Estimates, from a fitted model

For each compound: ML-estimated electrical resistivity [μΩ cm]; ML-estimated volume modulus [gigapascals]
Sm(WSi)2, 80 160
GePd3, 68 180
Ni17S15 [Pm-3m], 59 110
Ni2Sb, 26.9 150
BaIr4O8, 118 190
Er3Ga4, 84 80
Mg3Ag15SbAs6, 57 71
Cr1.33Fe0.67As, 326 120